Values estimated by a neural network for materials that may not exist:

Crystal & Theory & Interfacial dipole [eV] \\
\hline
Ba4As2O(001) deposited on trigonal Si3N4(10-10) & ML-r²SCAN+rVV10 & -1.6 \\
BaCu2O2(100) deposited on AlP(100) & ML-r²SCAN+rVV10 & -2.3 \\
LiTaO3(11-20) deposited on Cu2SnS3(010) & ML-r²SCAN+rVV10 & -0.4 \\
Li2PdO2(001) deposited on CsCuO(110) & ML-r²SCAN+rVV10 & 1.6 \\
R-3m NaHoS2(10-14) on P-3m1 SnSe2(0001) & ML-r²SCAN+rVV10 & -0.2 \\
Fm-3m PbTe(110) on R-3m RbPrSe2(10-14), fit 3 & ML-r²SCAN+rVV10 & 0.7 \\
P63/mmc CuAlO2(10-10) on I-4 Hg2GeSe4(001) & ML-r²SCAN+rVV10 & -0.1 \\
Ia-3 Lu2O3(110) on I4/m Ba2CaWO6(001) & ML-r²SCAN+rVV10 & 0.3 \\
HfSe2(0001) deposited on SrCaSi(001) & ML-r²SCAN+rVV10 & 2.5 \\
R-3c TeO3(11-20) on I-42m Cu2CdSiTe4(103) & ML-r²SCAN+rVV10 & 2.8 \\
CoPt(001) deposited on ZnTe(100), fit 2 & ML-r²SCAN+rVV10 & -0.8 \\
CdF2(110) deposited on Bi2Te3(0001) & ML-r²SCAN+rVV10 & 0.5 \\
PbSe(100) deposited on Mg3P2(100) & ML-r²SCAN+rVV10 & 0.0 \\
R3m GeTe(11-20) on R-3c Al2O3(01-12) & ML-r²SCAN+rVV10 & 0.7 \\
hexagonal Si3N4(10-10) deposited on Si2N2O(110) & ML-r²SCAN+rVV10 & 0.5 \\
ferroelectric orthorhombic ZrO2(100) deposited on ZnSnF6(01-12) & ML-r²SCAN+rVV10 & -1.3 \\